| crystal | symmetry | method | result |
|---|---|---|---|
| F₁₈GaIn₂Sc₃ | Pnna, orthorhombic | ML-DFT-r2SCAN | hole mass 17.6 m_e |
| Hf₃Na₄S₁₃Sc₄Se | P-1, triclinic | ML-DFT-r2SCAN | hole mass 0.84 m_e |
| Cd₈O₂₄S₃SeZn₄ | P-1, triclinic | ML-DFT-r2SCAN | hole mass 4.5 m_e |
| SrB4O6F2 | P21/c | ML-DFT-r2SCAN | hole mass 12.3 m_e |
| NO₂YZr | P6₃cm, hexagonal | ML-DFT-r2SCAN | hole mass 1.86 m_e |
| LiO₇P₂Sb | P-4m2, tetragonal | ML-DFT-r2SCAN | hole mass 2.06 m_e |
| Co₃Li₂O₆ | Ia-3, cubic | ML-r²SCAN+U | hole mass 5.7 m_e |
| CsS₈Sb₅ | Cm, monoclinic | ML-HSE06 with spin-orbit coupling where it matters, averaged at 300 K, over all directions | mean hole mass in HSE06 1.28 mₑ |
| C₁₅H₁₂Br₂O₃ | P-1, triclinic | ML-r²SCAN+rVV10 | hole mass 8.1 m_e |
| NNi₂O₇Ta | Cm, monoclinic | ML-r²SCAN+U | hole mass 4.0 m_e |
| Cl₇Na₃Te | Cm, monoclinic | ML-r²SCAN+rVV10 | hole mass 4.8 m_e |
| BiLiO₈Se₂ | I4/mmm, tetragonal | ML-DFT-r2SCAN | hole mass 2.05 m_e |
| Ac₂O₃ | Ia-3, cubic | ML-DFT-r2SCAN | hole mass 3.7 m_e |
| Ni₂O₁₀UV₂ | C2/m, monoclinic | ML-r²SCAN+U | hole mass 4.5 m_e |
| Cr₃Na₃Se₈Zr | R-3m, rhombohedral | ML-DFT-r2SCAN | hole mass 1.14 m_e |
| BrO₄RbSZn | P2₁/c, monoclinic | ML-DFT-r2SCAN | hole mass 12.4 m_e |